ML-r2SCAN predicts that a HfGe contact to N-terminated diamond(110) has an interfacial energy γ of 4.35 J m-2. ML-r2SCAN predicts that a Sc5Sn3 contact to Ge(111) has an interfacial energy γ of -0.30 J m-2. ML-r2SCAN gives Ti3Ga on β-Ga2O3(001) an interfacial energy γ of -2.47 J m-2. ML-r2SCAN gives a MgB2 contact to AlGaN2(10-10) an interfacial energy γ of 1.26 J m-2. ML-r2SCAN gives a Dy contact to CdS(0001) an interfacial energy γ of -4.31 J m-2. ML-r2SCAN predicts that a WB contact to 4H-SiC(0001) has an interfacial energy γ of 2.39 J m-2. ML-r2SCAN predicts that a NbRh contact to InGaAs2(001) has an interfacial energy γ of 0.57 J m-2. ML-r2SCAN gives a W5Si3 contact to ZnO(10-10) an interfacial energy γ of 1.36 J m-2. ML-r2SCAN gives a CrGe contact to Si(001) an interfacial energy γ of 1.44 J m-2. ML-r2SCAN predicts that a Fe3Si contact to Si(111), with Te segregation has an interfacial energy γ of 1.75 J m-2. ML-r2SCAN gives a Pd3B contact to Ge(111) an interfacial energy γ of -0.03 J m-2. ML-r2SCAN predicts that a Ti3Pt contact to ZnO(0001) has an interfacial energy γ of -4.40 J m-2. ML-r2SCAN predicts that VIr on InAlAs2(110) has an interfacial energy γ of 1.13 J m-2. ML-r2SCAN predicts that a ZrRu2 contact to Ge(110) has an interfacial energy γ of 0.25 J m-2. ML-r2SCAN predicts that a CoSn2 contact to Ge(110) has an interfacial energy γ of 0.66 J m-2. ML-r2SCAN gives a HfPt3 contact to AlN(0001) an interfacial energy γ of 2.15 J m-2. ML-r2SCAN predicts that IrSn2 on BP(110) has an interfacial energy γ of 1.73 J m-2. ML-r2SCAN predicts that a Ta2C contact to InAlAs2(001) has an interfacial energy γ of 1.26 J m-2. ML-r2SCAN gives a PtSn4 contact to ZnS(110) an interfacial energy γ of 0.80 J m-2. ML-r2SCAN gives a ZrSi2 contact to ZnO(000-1) an interfacial energy γ of -2.94 J m-2. ML-r2SCAN predicts that a Ni2Ge contact to SiGe(001) has an interfacial energy γ of 0.74 J m-2. ML-r2SCAN gives a Re contact to InGaP2(001) an interfacial energy γ of 1.02 J m-2. ML-r2SCAN predicts that GdSi on Cd2SeTe(001) has an interfacial energy γ of -0.63 J m-2. ML-r2SCAN gives YBi on ZnO(0001) an interfacial energy γ of -2.59 J m-2.